Crystal & Symmetry & Method & Electron effective mass [m_e] \\
\hline
NaLuZrTe2Se3 & R-3 & ML-r²SCAN+rVV10 & 0.76 \\
orthorhombic Li$_6$CeTh$_3$Tl$_2$Ge$_4$S$_{16}$ & Ima2, orthorhombic & ML-r²SCAN+rVV10 & 3.2 \\
Rb2VO5 & Cmcm & ML-r²SCAN+U & 13.5 \\
triclinic Sb$_{12}$H$_{16}$Cl$_4$N$_2$O$_6$Pd & P-1, triclinic & ML-r²SCAN+rVV10 & 1.64 \\
Tl3IrCl6 & P21/c & ML-r²SCAN+rVV10 & 0.81 \\
Na2CoSe2 & Ibam & ML-r2SCAN meta-GGA & 7.9 \\
Sr3CoTaO7 & P-6m2 & ML-r²SCAN+U & 1.04 \\
trigonal Rb$_6$Cd$_4$PtF$_{22}$ & P3m1, trigonal & ML-r2SCAN meta-GGA & 10.1 \\
monoclinic MgNiO$_3$ & C2/m, monoclinic & ML-r²SCAN+rVV10 & 1.77 \\
monoclinic Li$_2$MgPd$_2$O$_6$ & C2/m, monoclinic & ML-r2SCAN meta-GGA & 1.73 \\
Fr2TlCuF6 & P-1 & ML-r2SCAN meta-GGA & 0.82 \\
monoclinic SmAcBe$_2$O$_5$ & Cc, monoclinic & ML-r2SCAN meta-GGA & 1.14 \\
monoclinic BaCd$_2$MnCl$_8$ & P2/m, monoclinic & ML-r²SCAN+U+rVV10 & 0.47 \\
orthorhombic Ag$_2$H$_2$V$_2$O$_7$ & Fddd, orthorhombic & ML-r2SCAN meta-GGA & 3.9 \\
triclinic Zn$_2$SnO$_4$ & P-1, triclinic & ML-r2SCAN meta-GGA & 0.249 \\
monoclinic Ge$_{17}$H$_{12}$N$_2$O$_3$ & Cc, monoclinic & ML-r²SCAN+rVV10 & 0.96 \\
rhombohedral CsCr$_2$OsO$_6$ & R3m, rhombohedral & ML-r²SCAN+U & 7.9 \\
tetragonal Rb$_2$KBeCl$_5$ & I4/mcm, tetragonal & ML-r²SCAN+rVV10 & 0.43 \\
Sr5Nb2O10 & Pc & ML-r²SCAN+rVV10 & 1.94 \\
C6OP2Se4F & Cmc21 & ML-HSE06 hybrid DFT & 2.19 \\
KRbTiCu2Te4 & C222 & ML-r²SCAN+rVV10 & 0.89 \\
OsMg2Ge2S2 & C2/m & ML-r2SCAN meta-GGA & 0.40 \\
cubic Mg$_5$Mn$_8$Mo$_3$Pb$_6$O$_{34}$ & Fm-3m, cubic & ML-r²SCAN+U & 1.98 \\
Ni3GeO5 & P21 & ML-r²SCAN+U & 0.38 \\